Estimated by a model fitted to DFT

Within ML-estimated r2SCAN+rVV10, a cubic BaNbO₃(100)/monoclinic HfTe₃(001) junction is found to have an ideal work of separation of 1.3 J m⁻².
a perovskite Ti₃AlC(100)/hexagonal WSe₂(0001) junction was studied in ML-estimated r2SCAN+rVV10 (remark: this method failed a lab check: work of separation), where its ideal work of separation equals 0.91 J m⁻².